Properties predicted by machine learning for possibly hypothetical materials.

Q: What does ML-r2SCAN+rVV10 give for I222 Ag2BaSnSe4(010) covered by R-3m RbTbSe2(10-11) (remark: this method failed a lab check)?
A: The ideal work of separation is 0.4 J m⁻².